Machine-learning estimates, not calculations

Within ML-estimated HSE06, the complex formed by Be in an interstitial position and Al substituting for Mg in magnesium monoxide (MgO) is found to have an association energy (isolated defects minus complex) for Al_Mg⁺¹ + Beᵢ⁰ + e⁻ → (Al_Mg-Beᵢ)⁰ of 0.42 eV.
Within surrogate HSE06, C on O's site next to N on O's site in cubic Y2O3 in Ia-3 is found to have an association energy (isolated defects minus complex) for neutral defects of 2.51 eV.
The complex formed by Cl in an interstitial position and P substituting for O in alpha-aluminum(III) oxide in R3̄c, #167 was studied in ML-predicted HSE06, where its association energy (isolated defects minus complex) for P_O⁰ + Clᵢ⁰ → (P_O-Clᵢ)⁰ equals 1.8 eV.
Within estimated HSE06, the complex formed by P substituting for Ga and B substituting for Ga in CuAu-I ordered In₀.₅Ga₀.₅As in P4̄m2, #115 (an ordered alloy) is found to have an association energy (isolated defects minus complex) for B_Ga⁰ + P_Ga⁺² → (B_Ga-P_Ga)⁺² of -0.04 eV.